Estimates for ideal, clean interfaces

Formula  Method  Remark  Interfacial work of separation [J/m²]
C2/c Ba2ZnO3(001) on Fd-3m ZnGa2O4(100)  ML-predicted r2SCAN+rVV10  -  2.2
zinc diselenide (100) (Pa-3)/strontium titanate (100) (Pm-3m) junction  ML-predicted r2SCAN+rVV10  -  0.5
yttrium hexaboride (111) covered by magnesium(0001)  ML-predicted r2SCAN+rVV10  this method has passed no lab check, and failed one on pairs that react  1.2
silver subfluoride (10-10) (P-3m1)/dirhodium phosphide (110) (Fm-3m) junction  ML-predicted r2SCAN+rVV10  -  1.7
aluminum(100) (Fm-3m)/NdRhO3(001) (Pnma) junction  ML-predicted r2SCAN+rVV10  this method failed a lab check: work of separation  3.3
molybdenum dioxide (−101) covered by zinc(0001)  ML-predicted r2SCAN+rVV10  this method has passed no lab check, and failed one on pairs that react  0.8
P63/mmc Mo2GaC(0001) on P63/mmc Ti3Al(0001)  ML-predicted r2SCAN+rVV10  -  4.9
Ru(0001) on HfO2(101) (tetragonal zirconia structure)  ML-predicted r2SCAN+rVV10  this method failed a lab check: a work of adhesion's change between two substrates  1.7
copper indium sulfide (110) (I-42d)/lanthanum scandate (001) (Pnma) junction  ML-predicted r2SCAN+rVV10  -  1.3
potassium magnesium fluoride (100) (Pm-3m)/arsenic trisulfide (010) (P21/c) junction  ML-predicted r2SCAN+rVV10  -  0.2
molybdenum(100) (Im-3m)/sodium hydride (100) (Fm-3m) junction  ML-predicted r2SCAN+rVV10  this method failed a lab check: work of separation  1.2
Mo-terminated molybdenum diboride (0001) covered by Cu3Au(111)  ML-predicted r2SCAN+rVV10  this method has passed no lab check, and failed one on pairs that react  3.8